The numbers that follow are not calculations or measurements: all are machine-learned estimates of what the specified method would give. Some random noise has been added.

Evaluating the separation energy per unit area (after relaxation, impurity kept on the side that minimizes the energy) for In(101) on SiC(11-20) (4H structure) with 10.3 atoms of B per square nanometre trapped beneath the film (remark: this method failed its lab check) with estimated r2SCAN+rVV10 gives about 1.66 J/m².
System: the Ir(001)/baddeleyite-type ZrO2(-111) stack with a sheet density of 1.0e15 H atoms per cm² between the layers (remark: this method failed a lab check: a work of adhesion's change between two substrates); functional: estimated r2SCAN+rVV10; relaxed work of adhesion: 0.7 J/m².
The table lists the estimated r2SCAN+rVV10 interfacial work of separation for CuAu(101) deposited over 0.88 ML of Mg on WO3(001) (monoclinic tungsten trioxide structure) (remark: this method failed a lab check: a work of adhesion's change between two substrates) as about 2.8 J/m2.
The estimated r2SCAN data give the relaxed work of separation (cost per unit area of detaching the film, with the impurity on the more favourable face) for the Sn(100)/MnP-type PtSi(210) boundary decorated with H at 1/4 monolayer coverage (remark: not checked against measurements) as 0.9 J/m2.
Estimated r2SCAN puts the relaxed separation work for Au(111)/NiGe(011) (MnP structure) with 7.5e14 atoms/cm² of S between film and substrate (remark: not checked against measurements) at about 0.2 J/m2.
Here the work of separation (relaxed, with the impurity staying on whichever surface gives the lower energy) for W(110) deposited over a sheet density of 1.2e15 N atoms per cm² on LaAlO3(10-14) (rhombohedral perovskite structure) (remark: this method failed a lab check: a work of adhesion's change between two substrates) is given by estimated r2SCAN+rVV10 as 0.9 J/m2.
With exchange and correlation described by estimated r2SCAN+rVV10, the work of adhesion (energy per area to part the interface into relaxed surfaces, leaving the impurity where the energy is lower) for Cu(111)/HfO2(111) (baddeleyite structure) with Si at a dose of 8.2e14 cm^-2 between film and substrate (remark: this method failed a lab check: a work of adhesion's change between two substrates) is 0.7 J/m2.
[estimated r2SCAN] The separation energy per unit area (after relaxation, impurity kept on the side that minimizes the energy) for Ga2O3(11-20) (corundum structure) coated with Rh(001), with H at 0.82 monolayer coverage at the boundary (remark: not checked against measurements) is about 0.6 J/m2.
Density functional theory with estimated r2SCAN+rVV10 puts the work of separation for Sn(100) in contact with ZnWO4(010) (wolframite structure) across an interface containing 9.9e14 atoms/cm² of Cl (remark: this method failed a lab check: a work of adhesion's change between two substrates) at 0.61 J/m².
